Machine-learning estimates, not calculations

HfO2 (Pca21), Al on Hf's site next to interstitial F; ML-estimated HSE06 (remark: shallow levels aren't counted); energy of the 0/-2 transition above the valence band top 1.79 eV